Estimated by a model fitted to DFT

- m-hafnium(IV) oxide, Ta-Li pair (Ta_Hf–Li_Hf): ML-HSE binding energy of the complex for Li_Hf^{×} + Ta_Hf^{•} -> (Li_Hf–Ta_Hf)^{•} (positive if bound) 0.23 eV